A fitted model's guesses for real and hypothetical materials:

Calculations on monoclinic Ca3SrC4O12 [C2/m] with ML-DFT (r2SCAN) (remark: without LO-TO splitting) yield a top optical phonon of 1517 cm⁻¹.

With ML-HSE06 + spin-orbit coupling, we obtain for In0.5625Ga0.4375As/GaAs0.25P0.75 on GaAs(001) (remark: this method failed a lab check) a hole barrier from the first layer into the second of 0.41 eV.

Calculations on a-(GeO2)0.58(TiO2)0.3(SrO)0.12 with ML-DFT (r2SCAN) (remark: a learned potential made the glass) yield a predicted gap with tail states of 3.40 eV.

Calculations on the interface of Cd0.625Zn0.375Se with Cd0.9375Hg0.0625Se on InAs0.6875Sb0.3125(001) with ML-HSE06 + spin-orbit coupling (remark: this method failed a lab check) yield an electron barrier from the first layer into the second of -0.23 eV.

With ML-DFT (r2SCAN), we obtain for monoclinic CuAl7Be8Ti4Si4N24 [Pc] a predicted band gap of 0.60 eV.

Calculations on a-(HfO2)0.96(ZrO2)0.04 with ML-r²SCAN+rVV10 (remark: a learned potential made the glass) yield a formation energy of -3.73 eV/atom.

Calculations on a film of TaRh3 on BeTe(110) with ML-r²SCAN with HSE06 band edges (remark: this method failed a lab check) yield an electron barrier of 1.78 eV.

Calculations on an AlInAs2(100) [zincblende (110)]/RbLuO2(10-14) stack with ML-r²SCAN+rVV10 with HSE06 band edges yield a valence offset (film less substrate) of 1.69 eV.

Calculations on orthorhombic CuRuNb [Pmma] with ML-DFT (r2SCAN) yield a shear modulus of 75 GPa.

Calculations on GdZn3 [Pm-3m] with ML-DFT (r2SCAN) yield a shear modulus of 32.1 GPa.

Calculations on amorphous Se86Mg14 oxynitride with 20% N with ML-DFT (r2SCAN) (remark: a learned potential made the glass) yield a formation energy of -1.40 eV/atom.

With an ML model of a dielectric-dependent hybrid + spin-orbit coupling, we obtain for the interface of PbTi0.25Hf0.75O3 with BaSnO3 on Ba0.5Pb0.5ZrO3(001) (remark: this method failed a lab check) a hole barrier from the first layer into the second of 1.18 eV.